{"compound": "glassy Ba-B-Ta-O (cation ratio Ba:B:Ta = 50:44:6)", "method": "ML-r2SCAN+rVV10", "remark": "a learned potential made the glass", "tensile modulus [GPa]": 43.5}
{"compound": "MoN (10-10)/cubic C (100) interface", "method": "ML-r2SCAN+rVV10", "remark": "this method failed a lab check", "ideal work of separation (W_sep) [J/m^2]": 4.44}
{"compound": "amorphous SiO2/HfO2 with an oxide layer of 50% Ge and 50% Tb", "method": "ML-r²SCAN", "remark": "a learned potential made the glass; this method failed a lab check; the HfO2 is largely crystalline", "threshold-voltage change (ΔVTH) [V]": -0.209}
{"compound": "Ti2AlC (0001)/YOF (0001) interface", "method": "ML-r2SCAN+rVV10", "remark": "this method failed a lab check", "ideal work of separation (W_sep) [J/m^2]": 0.95}